Surrogate-model predictions

Formula & Space group & System & Functional & Migration barrier [eV] \\
\hline
SiC & F-43m & Mg migration by the interstitial mechanism, 3C, charge +2 & ML-DFT-r2SCAN & 2.37 \\
ZnO & P63mc & P migration by the vacancy mechanism, wurtzite, on O's site, paired with a vacancy of O, charge +1 & ML-estimated DFT-r2SCAN & 1.78 \\
diamond-cubic elemental silicon & - & interstitial tantalum ($\mathrm{Ta_{i}}$) diffusion, doubly positive & estimated DFT-r2SCAN & 2.27 \\
zincblende aluminium arsenide & - & aluminum-vacancy-assisted migration of aluminum-site rhenium, singly positive & ML-predicted DFT-HSE06 & 2.4 \\
rutile germanium(IV) oxide & - & interstitial selenium ($\mathrm{Se_{i}}$) diffusion, singly positive & ML-DFT-r2SCAN & 0.75 \\
rutile tin(IV) oxide & - & interstitial cobalt ($\mathrm{Co_{i}}$) diffusion, net charge 0 & estimated DFT-r2SCAN & 0.32 \\
β-gallium sesquioxide & - & interstitial palladium ($\mathrm{Pd_{i}}$) diffusion, doubly positive & ML-predicted DFT-r2SCAN & 0.84 \\
bixbyite diindium trioxide & - & interstitial arsenic ($\mathrm{As_{i}}$) diffusion, singly positive & surrogate DFT-HSE06 & 1.15 \\
zincblende cadmium(II) telluride & - & interstitial phosphorus ($\mathrm{P_{i}}$) diffusion, singly positive & estimated DFT-r2SCAN & 0.59 \\
GaAs & F-43m & F migration by the vacancy mechanism, zinc-blende, on As's site, paired with a vacancy of As, charge -1 & ML-predicted DFT-HSE06 & 2.58 \\
Ge & Fd-3m & Mn migration by the interstitial mechanism, diamond-cubic, charge +2 & surrogate DFT-r2SCAN & 0.48 \\